{"compound": "a-SiC:H (13 at.% Si, 63 at.% C and 24 at.% H, 2.106 g/cm3)", "method": "ML-r2SCAN+rVV10", "remark": "a learned potential made the glass", "elastic modulus (E) [GPa]": 152}
{"compound": "Ba2CaTeO6", "space_group": "Fm-3m", "system": "Al on O's site, in the growth that favours it most", "method": "ML-r2SCAN with HSE06 band edges", "remark": "further charges may be stable", "energy of defect formation with the Fermi level at the gap centre [eV]": 6.20}
{"compound": "monoclinic K8As2Te", "space_group": "No. 12", "method": "ML-r2SCAN+rVV10", "valence-band hole effective mass [m₀]": 4.6}
{"compound": "triclinic Cs3Mg2TeAuSe2", "space_group": "No. 2", "method": "ML-r²SCAN", "valence-band hole effective mass [m₀]": 1.91}
{"compound": "hexagonal Mo2GaC(0001)/fluorite CaF2(110) junction", "method": "ML-r2SCAN+rVV10", "remark": "this method failed a lab check", "ideal work of separation (W_sep) [J m⁻²]": 0.80}
{"compound": "Ni", "space_group": "Fm-3m", "system": "dilute Sr solute", "method": "ML-r²SCAN", "enthalpy of solution from the pure element [eV]": 3.68}
{"compound": "Pt(001) in contact with FeB-type ZrSi(210)", "method": "ML-r2SCAN+rVV10", "remark": "this method failed a lab check", "separation work [J m⁻²]": 4.85}
{"compound": "KPd4Se2Br4", "space_group": "P-42m", "method": "ML-r²SCAN", "rigidity modulus [GPa]": 6.5}
{"compound": "Ga(010) in contact with lithium niobate-type LiNbO3(11−20)", "method": "ML-r2SCAN+rVV10 with HSE06 band edges", "electron injection barrier [eV]": 0.65}
{"compound": "triclinic CdC12N2H10Br2", "space_group": "No. 2", "system": "(1-11) face, from the bulk band edges", "method": "ML-r2SCAN+rVV10", "valence band maximum below the vacuum level [eV]": 6.31}
{"compound": "Mg(0001) in contact with Ta-terminated TaN(0001) (tungsten carbide type)", "method": "ML-r2SCAN+rVV10", "remark": "this method failed a lab check", "separation work [J m⁻²]": 3.06}
{"compound": "CaAg6H8", "space_group": "R-3", "method": "ML-r²SCAN", "ε(0)": 15.4}